formula	symmetry	theory	remark	result
film of orthorhombic InBr(110) on orthorhombic BaZnF4(010)	-	ML-r²SCAN+rVV10	this method failed a lab check	work per unit area to separate the interface into two free surfaces 0.31 J m-2
amorphous S49Ta26Y25 oxynitride with 14% N	-	an ML model of a learned potential	-	dens. 4.80 g/cm³
SrZr(AsO4)2	P-3	ML-r2SCAN	-	electron effective mass m* 1.32 m_0
Zn0.75Mg0.25S0.625Se0.375/Al0.625Ga0.375As0.4375Sb0.5625 on GaAs(001)	-	ML-HSE06 + SOC	this method failed a lab check	valence band offset Ev(Zn0.75Mg0.25S0.625Se0.375) − Ev(Al0.625Ga0.375As0.4375Sb0.5625) -1.96 eV